# Values estimated by a neural network for real and hypothetical materials

Q: What does an ML model of a dielectric-dependent hybrid with spin–orbit coupling give for the junction between PbZr$_{0.25}$Sn$_{0.75}$O$_3$ and KNbO$_3$, pseudomorphic on Ba$_{0.5}$Sr$_{0.5}$TiO$_3$(001) (remark: this method failed a lab check)?
A: The VBO (first layer − the second layer) is 0.59 eV.

Task: estimate the ML model of a dielectric-dependent hybrid with spin–orbit coupling result for the junction between Sr$_{0.5}$Pb$_{0.5}$TiO$_3$ and Ba$_{0.5}$Pb$_{0.5}$HfO$_3$, pseudomorphic on CaSnO$_3$(001) (remark: this method failed a lab check).
Answer: VBO (first layer − the second layer) 0.47 eV

Task: estimate the ML model of a dielectric-dependent hybrid with spin–orbit coupling result for the junction between LaScO$_3$ and BaTiO$_3$, pseudomorphic on BaSnO$_3$(001) (remark: this method failed a lab check).
Answer: VBO (first layer − the second layer) -0.36 eV

Q: What does an ML model of a dielectric-dependent hybrid with spin–orbit coupling give for the junction between β-Al$_{1.5}$In$_{0.25}$Ga$_{0.25}$O$_3$ and β-AlIn$_{0.25}$Ga$_{0.75}$O$_3$, pseudomorphic on β-Al$_{0.5}$Ga$_{1.5}$O$_3$(010) (remark: this method failed a lab check)?
A: The VBO (first layer − the second layer) is -0.12 eV.

Q: What does an ML model of a dielectric-dependent hybrid with spin–orbit coupling give for the junction between β-AlIn$_{0.25}$Ga$_{0.75}$O$_3$ and β-Al$_{0.5}$In$_{0.25}$Ga$_{1.25}$O$_3$, pseudomorphic on β-Al$_{0.5}$In$_{0.25}$Ga$_{1.25}$O$_3$($\bar{2}$01) (remark: this method failed a lab check)?
A: The VBO (first layer − the second layer) is -0.21 eV.

Task: estimate the ML model of a dielectric-dependent hybrid with spin–orbit coupling result for β-AlIn0.5Ga0.5O3/β-Al1.5Ga0.5O3 on β-Al0.5In0.25Ga1.25O3(010) (remark: this method failed a lab check).
Answer: VBO (first layer − the second layer) 0.10 eV

Q: What does an ML model of a dielectric-dependent hybrid with spin–orbit coupling give for the junction between CaSnO$_3$ and Sr$_{0.5}$Pb$_{0.5}$Hf$_{0.75}$Ti$_{0.25}$O$_3$, pseudomorphic on SrZr$_{0.75}$Sn$_{0.25}$O$_3$(001) (remark: this method failed a lab check)?
A: The VBO (first layer − the second layer) is -1.50 eV.

Task: estimate the ML model of a dielectric-dependent hybrid with spin–orbit coupling result for β-Al1.5Ga0.5O3/β-Al1.25In0.25Ga0.5O3 on β-Ga2O3(010) (remark: this method failed a lab check).
Answer: VBO (first layer − the second layer) 0.02 eV